RaCO3 (Pmmn); ML-r2SCAN; electron density-of-states effective mass 0.89 m₀
WLaO4F(110) (No. 12); ML-r2SCAN; azimuthally averaged tensile surface stress 0.60 N/m
Lu4BiSe4O4 (P-43m); ML-r2SCAN; speed of sound (transverse waves) 2.01 km s⁻¹
Mo3HfP4 (No. 98); ML-r2SCAN; reflectance at 633 nm 51.0 %
Co5Ge (Cmmm); ML-r2SCAN; mean atomic volume 11.3 A^3/atom
C16H14MgN6 (P21/c); ML-r²SCAN+rVV10 shifted to the HSE06 gap; photon energy hν at the 1 per micron onset of direct absorption 3.75 eV
ScFeCaO4 (No. 63); ML-r²SCAN+U; ΔE to next VB (same spin) 0.067 eV
Os2Ni5Si (No. 139); ML-r2SCAN; unscreened Drude ħω_p 4.15 eV
GaLi3S3 (No. 148); ML-r²SCAN with spin–orbit coupling; spin-splitting energy ΔE (CB) 0.0 meV
Nb2Ir9Au (P4/mmm); ML-r2SCAN; position of the reflectivity dip 643 nm
Al2InCuSr (No. 44); ML-r2SCAN; crystallographic density D_x 4.90 g cm⁻³
InPt9W2 (No. 123); ML-r2SCAN; magnetic moment 0.088 μB per atom
CoCuRhGa (I-4m2); ML-r2SCAN; ε″ (interband, 1.5 eV) 24.8
Sn2CdGeSeS3 (Cm); ML-r2SCAN; vibrational Helmholtz energy A_vib at 100 K 19.1 meV atom⁻¹
C20H18O2 (No. 2); ML-r²SCAN+rVV10; speed of sound (transverse waves) 2.00 km s⁻¹
Mn2LaBa3Br9 (No. 156); ML-r²SCAN+U and HSE06; infrared intensity I_IR of the strongest IR-active phonon 446 km/mol
Cu2NiF5 (Cmcm); ML-r²SCAN+U; universal anisotropic index 3.7
Pt3PdMo7V (No. 105); ML-r2SCAN; crystallographic density D_x 12.9 g cm⁻³
RbAlHg2F8 (I422); ML-r2SCAN; DOS effective mass m*_DOS (holes) 12.0 m₀
SnGd2O4 (No. 64); ML-HSE06; electronic part of the polarisability (α_el) 15.2 Å³ per formula unit
Sc3Ni4V (No. 51); ML-r2SCAN; LSPR quality factor −ε′/ε″ (λ = 633 nm) 0.07
Sn6MgBa2 (No. 164); ML-r2SCAN; ε″ (interband, 3 eV) 15.3
Sb3Se4S2 (No. 125); ML-r²SCAN+rVV10; ratio of bulk modulus to shear modulus 2.20
H3OHgF3 (No. 161); ML-r²SCAN+rVV10; Young's modulus 38.0 GPa